# ML estimates for materials that may not exist (not first-principles results)

We ran ML-r2SCAN+rVV10 with HSE06 band edges on SnO monolayer contacted by Au (110) (remark: this method failed a lab check) and found that its Schottky barrier to the conduction band is 1.6 eV.

When HfS2 monolayer contacted by Re (10-10) is calculated with ML-r2SCAN+rVV10 with HSE06 band edges (remark: this method failed a lab check), the Schottky barrier to the conduction band is 0.6 eV.

We ran ML-r2SCAN+rVV10 with HSE06 band edges on monolayer PtS2 on TaN(100) (remark: this method failed a lab check) and found that its Schottky barrier to the conduction band is 1.1 eV.

When WSSe monolayer (S side down) contacted by Rh (111) is calculated with ML-r2SCAN+rVV10 with HSE06 band edges (remark: this method failed a lab check), the Schottky barrier to the conduction band is 0.8 eV.

When monolayer SnO on Fe(110) is calculated with ML-r2SCAN+rVV10 with HSE06 band edges (remark: this method failed a lab check), the Schottky barrier to the conduction band is 1.7 eV.

When monolayer SnS2 on 1T-TaS2 is calculated with ML-r2SCAN+rVV10 with HSE06 band edges (remark: this method failed a lab check), the Schottky barrier to the conduction band is 0.4 eV.

We ran ML-r2SCAN+rVV10 with HSE06 band edges on monolayer phosphorene on TaS2 (remark: this method failed a lab check) and found that its Schottky barrier to the conduction band is 1.4 eV.

When monolayer PdS2 on Mg(10-10) is calculated with ML-r2SCAN+rVV10 with HSE06 band edges (remark: this method failed a lab check), the Schottky barrier to the conduction band is 0.6 eV.

We ran ML-r2SCAN+rVV10 with HSE06 band edges on arsenene monolayer contacted by Ca2N (remark: this method failed a lab check) and found that its Schottky barrier to the conduction band is 0.6 eV.

When GaS monolayer contacted by VTe2 is calculated with ML-r2SCAN+rVV10 with HSE06 band edges (remark: this method failed a lab check), the Schottky barrier to the conduction band is 1.2 eV.

When monolayer GeSe on Bi(0001) is calculated with ML-r2SCAN+rVV10 with HSE06 band edges (remark: this method failed a lab check), the Schottky barrier to the conduction band is 1.0 eV.

When arsenene monolayer contacted by VTe2 is calculated with ML-r2SCAN+rVV10 with HSE06 band edges (remark: this method failed a lab check), the Schottky barrier to the conduction band is 1.2 eV.

We ran ML-r2SCAN+rVV10 with HSE06 band edges on monolayer GaSe on ZrC(100) (remark: this method failed a lab check) and found that its Schottky barrier to the conduction band is 0.5 eV.

We ran ML-r2SCAN+rVV10 with HSE06 band edges on monolayer arsenene on CoSi2(110) (remark: this method failed a lab check) and found that its Schottky barrier to the conduction band is 0.7 eV.

We ran ML-r2SCAN+rVV10 with HSE06 band edges on GeSe monolayer contacted by In (001) (remark: this method failed a lab check) and found that its Schottky barrier to the conduction band is 0.8 eV.

When GeS monolayer contacted by NiAl (110) is calculated with ML-r2SCAN+rVV10 with HSE06 band edges (remark: this method failed a lab check), the Schottky barrier to the conduction band is 1.1 eV.

We ran ML-r2SCAN+rVV10 with HSE06 band edges on MoSi2N4 monolayer contacted by Cd (0001) (remark: this method failed a lab check) and found that its Schottky barrier to the conduction band is 0.1 eV.

We ran ML-r2SCAN+rVV10 with HSE06 band edges on Bi2Te3 monolayer contacted by Pt3Sn (111) (remark: this method failed a lab check) and found that its Schottky barrier to the conduction band is -0.5 eV.

When WSSe monolayer (Se side down) contacted by Ir (110) is calculated with ML-r2SCAN+rVV10 with HSE06 band edges (remark: this method failed a lab check), the Schottky barrier to the conduction band is 1.1 eV.

We ran ML-r2SCAN+rVV10 with HSE06 band edges on ZrS3 monolayer contacted by Au (111) (remark: this method failed a lab check) and found that its Schottky barrier to the conduction band is 0.2 eV.

We ran ML-r2SCAN+rVV10 with HSE06 band edges on WSi2N4 monolayer contacted by Mo (110) (remark: this method failed a lab check) and found that its Schottky barrier to the conduction band is 0.3 eV.

When ZrNCl monolayer contacted by 1T-TaS2 is calculated with ML-r2SCAN+rVV10 with HSE06 band edges (remark: this method failed a lab check), the Schottky barrier to the conduction band is 0.7 eV.

When MoSi2N4 monolayer contacted by VS2 is calculated with ML-r2SCAN+rVV10 with HSE06 band edges (remark: this method failed a lab check), the Schottky barrier to the conduction band is 1.9 eV.

We ran ML-r2SCAN+rVV10 with HSE06 band edges on InSe monolayer contacted by RuO2 (110) (remark: this method failed a lab check) and found that its Schottky barrier to the conduction band is 1.1 eV.